# Surrogate-model predictions for known or invented materials (not first-principles results)

When At$_3$Br$_2$Tl$_5$ in C2/m is calculated with ML-r2SCAN+rVV10, the electron band mass is 0.31 m_0.